Estimates for ideal, clean interfaces

ML-estimated r²SCAN+rVV10 gives Ti₅Al₂C₃(0001) [R3̄m]/WP₂(010) [Cmc2₁] an ideal work of separation of 3.63 J/m².
ML-estimated r²SCAN+rVV10 gives Al₂O₃(100) [C2/m]/KNbO₃(100) [Amm2] an ideal work of separation of 0.71 J/m².